Formula; Space group; Method; Result
VTlCl4; I-4; ML-r2SCAN+U+rVV10; net magnetization 0.311 μB per atom
CrGa2AsSe3; Cm; ML-r2SCAN + spin-orbit coupling; k-linear conduction-band spin-splitting coefficient 0.1558 eV Å
Ru3TiO6; Fmm2; ML-r2SCAN+U; ρλ figure of merit along the worst transport axis 101 ×10⁻¹⁶ Ω m²
In3Pd2Ga; P4/mmm; ML-r2SCAN; intensity reflection coefficient at 450 nm 68.7 %
AlBi2Ni; Pmm2; ML-r2SCAN; interband imaginary permittivity ε″ at 0.5 eV 47
Sr3InN3; Pm; ML-r2SCAN+rVV10; net magnetization 0.000 μB per atom
Ni9Ga8Cr7Nb; P2_12_12; ML-r2SCAN; estimated band gap with SOC 0.00 eV
ZnSrMnF6; P21212; ML-r2SCAN+U; saturation magnetization 0.302 T